Machine-learning estimates, not calculations

Calculations on an interstitial Si atom adjacent to P substituting for Si in diamond cubic Si with surrogate HSE06 yield a defect-pair binding energy for P_Si(+1) + Si_i(-1) → P_Si–Si_i(0) of 1.2 eV.
Calculations on the 1NN complex of H at an interstitial site with Mn at a site normally held by Hf in monoclinic HfO2 in P21/c with surrogate HSE06 yield a binding energy (attraction positive) for Mn_Hf(-2) + H_i(+1) → Mn_Hf–H_i(-1) of 1.04 eV.